SiB12C2 [Cm], interstitial C | ML-HSE06 (remark: further charges may be stable) | (0/1−) thermodynamic transition level above the valence band edge 2.08 eV
BCuS2 [Pna21], V(B) | ML-r2SCAN with HSE06 band edges (remark: further charges may be stable) | (0/1−) thermodynamic transition level above the valence band edge 0.36 eV
rubidium phosphide (Rb2P3) [Fmmm], V(P) | ML-r2SCAN with HSE06 band edges (remark: further charges may be stable) | (0/1−) thermodynamic transition level above the valence band edge 1.13 eV
yttrium iridium hydride (YIrH6) [R-3m], P(H) | ML-r2SCAN with HSE06 band edges (remark: further charges may be stable) | (0/1−) thermodynamic transition level above the valence band edge 2.76 eV
Bi5NO10 [P21/c], As(Bi) | ML-r2SCAN with HSE06 band edges (remark: further charges may be stable) | (0/1−) thermodynamic transition level above the valence band edge 3.25 eV
BeTe [P63mc], Sb on Te's site | ML-HSE06 (remark: further charges may be stable) | (0/1−) thermodynamic transition level above the valence band edge 0.32 eV
Y3Au3Bi4 [I-43d], Ga on Bi's site | ML-r2SCAN+rVV10 with HSE06 band edges (remark: further charges may be stable) | (0/1−) thermodynamic transition level above the valence band edge 0.20 eV
IOPr [P4/nmm], O(i) | ML-r2SCAN+rVV10 with HSE06 band edges (remark: further charges may be stable; 4f levels left out) | (0/1−) thermodynamic transition level above the valence band edge 2.41 eV